{"formula": "MgIn₄P₄Te", "sg": "P1", "case": "temperature: 300", "xc": "ML-r²SCAN+rVV10", "mean κ_lat at 300 K with no phonon–isotope scattering (r2SCAN phonon BTE) [W/mK]": 11.9}
{"formula": "Cs₂Dy₂Ti₃O₁₀ (103) surface", "sg": "I4/mmm", "case": "from the bulk band edges", "xc": "ML-r2SCAN meta-GGA", "remark": "4f levels left out", "ionization potential [eV]": 5.26}